Machine-learning estimates.

compound, space group, case, method, result
rhombohedral FeCrO3, "R3c, rhombohedral", at 300 K, ML-r2SCAN+U, κph with boundary scattering for 100 nm grains 11.0 W/m-K
orthorhombic Rb2NaSrCl5, "Cmc21, orthorhombic", -, ML-r2SCAN+rVV10, hole density-of-states effective mass 9.0 m₀